Calculated results with some random noise added

According to approximate HSE06, a complex of substitutional Al on the Y sublattice and the O vacancy in C-type Y2O3 has a complex binding energy for total charge +1 of 1 eV. At the approximate HSE06 level, Be on the Ga site paired with substitutional Si on the Ga sublattice in wurtzite GaN shows an energy released by the reaction Be_Ga(-1) + Si_Ga(+1) → Be_Ga–Si_Ga(0) of 0.35 eV. According to approximate HSE06, an extra H atom between lattice sites paired with an interstitial H atom at nearest-neighbour distance in tetragonal SrTiO3 (remark: sensitive to the host's soft mode; the perfect host can distort, which the reference lacks) has a pair binding energy for a Fermi level at the conduction band's bottom of 0.1 eV. According to approximate HSE06, Al at a site normally held by Si with a single B atom replacing Si as its nearest neighbour in α-quartz SiO2 (remark: the host may rearrange around Al_Si–B_Si(+1)) has a binding energy (positive if they attract) (Al_Si(0) + B_Si(+1) → Al_Si–B_Si(+1)) of 1.19 eV. At the approximate HSE06 level, the Cl_O-F_i pair in baddeleyite (ZrO2) (remark: F_i can rearrange into a lower defect) shows a binding energy (positive if they attract) (Cl_O(+1) + F_i(-1) → Cl_O–F_i(0)) of 1.07 eV. According to approximate HSE06, a complex of aluminum substituting for zinc and tin in place of one zinc atom in wurtzite ZnO [P63mc] has a binding energy (attraction positive) for Al_Zn(+1) + Sn_Zn(+2) → Al_Zn–Sn_Zn(+3) of -1.26 eV. According to approximate HSE06, tungsten at an indium site next to a hydrogen interstitial in InGaZnO4 [P2/m] (an ordered alloy) has a binding energy (positive if they attract) (between neutral defects) of 0.06 eV. According to approximate HSE06, a complex of substitutional Zn on the Al sublattice and a V_Al vacancy in wurtzite AlN [P63mc] (remark: Zn_Al–v_Al can rearrange into a lower defect; v_Al can rearrange into a lower defect) has a binding energy with the Fermi level at mid-gap of -0.78 eV.